Machine-learning estimates, not calculations

Formula & Space group & Case & Functional & E$_{b}$ for Fermi level at the host's own trapped hole's level (positive = bound) [eV] \\
\hline
orthorhombic HfO$_{2}$ & Pca2$_{1}$, no. 29 & tungsten–sulfur complex (W$_{\mathrm{Hf}}$–S$_{\mathrm{O}}$) & ML-estimated HSE06 hybrid DFT & -1.92 \\